These calculated values have been blurred a little, so none is exact.

The approximate r²SCAN+rVV10 functional places the ideal work of separation (W_sep) for P63/mmc MgMoN2(10-10) on Pmc21 InGaN2(100) [wurtzite (11-20)] at about 1.46 J m⁻².
Using approximate r²SCAN+rVV10, we find that the ideal work of separation (W_sep) for P4/mmm TiAl(110) on P21/c ZnAs2(100) (remark: this method failed a lab check: work of separation) is 1.6 J m⁻².
With exchange and correlation described by approximate r²SCAN+rVV10, the ideal work of separation (W_sep) for an I4/mmm WSi2(001)/Fm-3m BaTe(100) junction (remark: this method failed a lab check: work of separation) is 1.27 J m⁻².
Within the approximate r²SCAN+rVV10 approximation, the ideal work of separation (W_sep) for a Pm-3n Nb3Sn(110)/P6_3/mmc Ti2AlN(0001) junction takes the value about 3.78 J m⁻².
Property: ideal work of separation (W_sep); system: a P4_2/mnm TiO2(110)/Fmmm Cs2P3(111) junction; approximate r²SCAN+rVV10 value: 0.60 J m⁻².
The approximate r²SCAN+rVV10 prediction for the ideal work of separation (W_sep) of F-43m CdS(110) on C2/c Al2Ge2O7(110) is about 0.57 J m⁻².
What does approximate r²SCAN+rVV10 give for the separation work of the Cu(001)/LiCl(110) (rock salt type) interface (remark: this method failed a lab check: a work of adhesion's change between two substrates)? about 0.89 J m⁻².
Approximate r²SCAN+rVV10 puts the ideal work of separation (W_sep) for a Fm-3m Al(111)/R-3m Sb2Te2Se(0001) junction (remark: this method failed a lab check: work of separation) at 0.03 J m⁻².
The table lists the approximate r²SCAN+rVV10 ideal work of separation (W_sep) for a P6/mmm La10Si8O3(10-10)/Fd-3m LaMg2(100) junction as about 1.15 J m⁻².
The approximate r²SCAN+rVV10 data give the ideal work of separation (W_sep) for Fm-3m ErAs(100) on Pm-3m ScRh3(100) as about 4.06 J m⁻².
The value we adopt for the approximate r²SCAN+rVV10 ideal work of separation (W_sep) of a P4_12_12 TeO2(100)/Fm-3m YN(100) junction is about 0.6 J m⁻².
Within the approximate r²SCAN+rVV10 approximation, the separation work for Mg(0001) on La2SiO5(−101) (X1 oxyorthosilicate structure) (remark: this method failed its lab check) takes the value about 0.3 J m⁻².
For an I4_1/amd YPO4(100)/P6_3mc InN(10-10) junction, the ideal work of separation (W_sep) expected from approximate r²SCAN+rVV10 is 1.7 J m⁻².
System: a R3m BaTiO3(11-20)/I-42d ZnSnP2(110) junction; functional: approximate r²SCAN+rVV10; ideal work of separation (W_sep): 1.49 J m⁻².
In this work, the ideal work of separation (W_sep) for P6322 BaAl2O4(0001) on I4/mmm OsAl2(101) at the approximate r²SCAN+rVV10 level is about 2.25 J m⁻².
The entry for a P6_3/mmc MoTe2(0001)/P4_2/mnm NiF2(100) junction records the approximate r²SCAN+rVV10 ideal work of separation (W_sep) as about 0.32 J m⁻².
